{"formula": "tungsten(100)/monolayer gallium telluride junction", "xc": "ML-r2SCAN+rVV10 with HSE06 band edges", "remark": "this method failed a lab check", "electron barrier [eV]": 1.20}
{"formula": "PtSi3S8", "sg": "R-3m", "xc": "ML-r2SCAN and r2SCAN+rVV10", "static dielectric constant": 10.5}
{"formula": "a-Al0.8Sc0.2O0.947N0.368", "xc": "ML-r2SCAN", "remark": "a learned potential made the glass", "predicted gap with tail states [eV]": 3.12}
{"formula": "Na3LiAl3Te2As3", "sg": "P-43m, no. 215", "xc": "ML-r2SCAN", "formation energy [eV per atom]": -0.76}
{"formula": "Ba3Zn2InSiSnPd6", "sg": "Pm, no. 6", "xc": "ML-PBEsol", "bulk modulus [GPa]": 68}
{"formula": "trigonal praseodymium oxyselenide (01-11) grown on rhombohedral silver thioarsenite (11-20)", "xc": "ML-r2SCAN+rVV10", "remark": "this method failed a lab check", "work of separation [J/m²]": 0.63}
{"formula": "Sr2NiHfO6", "sg": "P2_1/m, no. 11", "xc": "ML-r2SCAN+U", "predicted band gap [eV]": 0.33}
{"formula": "Mo5Ge2As2", "sg": "C2, no. 5", "xc": "ML-r2SCAN", "plasma frequency [eV]": 2.65}
{"formula": "β-Al1.25In0.5Ga0.25O3/β-(InxGa1−x)2O3 (x = 0.25) interface on β-Ga2O3(001)", "xc": "an ML model of a dielectric-dependent hybrid + spin-orbit coupling", "remark": "this method failed a lab check", "hole barrier from the first layer into the second [eV]": -0.27}
{"formula": "H-terminated diamond(001)–YIn interface", "xc": "ML-r2SCAN with HSE06 band edges", "remark": "this method failed a lab check", "electron barrier [eV]": 3.76}
{"formula": "Zr4ZnAlC2", "sg": "P-6m2, no. 187", "xc": "ML-r2SCAN", "plasma frequency [eV]": 3.53}
{"formula": "Ba2ZnNiO5", "sg": "P-62m, no. 189", "xc": "ML-HSE06", "predicted band gap [eV]": 2.60}
{"formula": "CdBeSi2Sb4(210)", "sg": "I-4, no. 82", "xc": "ML-r2SCAN+rVV10", "surface energy [J/m²]": 0.73}
{"formula": "Sr5Ga2Bi(110)", "sg": "I4/mcm, no. 140", "xc": "ML-r2SCAN+rVV10", "surface energy [J/m²]": 0.66}
{"formula": "Ba2Pd3GaSb4", "sg": "P-4m2, no. 115", "xc": "ML-r2SCAN", "formation energy [eV per atom]": -0.80}
{"formula": "Cu2Ga2Te3S", "sg": "C2, no. 5", "case": "Mn_Cu", "xc": "ML-DD-RSH-CAM", "remark": "further charges may be stable", "transition level above valence band (+1/0) [eV]": 1.79}
{"formula": "LaN(210)", "sg": "Fm-3m, no. 225", "case": "from the bulk band edges", "xc": "ML-r2SCAN", "ionization energy [eV]": 2.61}
{"formula": "hexagonal molybdenum diselenide (0001) grown on orthorhombic silver(III) oxide (010)", "xc": "ML-r2SCAN+rVV10", "remark": "this method failed a lab check", "work of separation [J/m²]": 0.82}
{"formula": "Y2GeNbN5", "sg": "Cmc2_1, no. 36", "xc": "ML-r2SCAN", "predicted band gap [eV]": 0.65}
{"formula": "Sc3TlH(100)", "sg": "P2_1, no. 4", "xc": "ML-r2SCAN", "work function [eV]": 3.28}
{"formula": "amorphous Sr51Zr49 oxide", "xc": "ML-r2SCAN with HSE06's shift", "remark": "a learned potential made the glass; this method failed a lab check", "predicted Tauc gap [eV]": 5.19}
{"formula": "Ta2Se/monolayer lead iodide junction", "xc": "ML-r2SCAN+rVV10", "unrelaxed work of separation [J/m²]": 0.22}
{"formula": "Y2ZnNiSe5(010)", "sg": "Pm, no. 6", "case": "from the bulk band edges", "xc": "ML-r2SCAN+rVV10", "ionization energy [eV]": 5.48}
{"formula": "lead(100)/monolayer antimony telluride junction", "xc": "ML-r2SCAN+rVV10 with HSE06 band edges", "remark": "this method failed a lab check", "electron barrier [eV]": -0.22}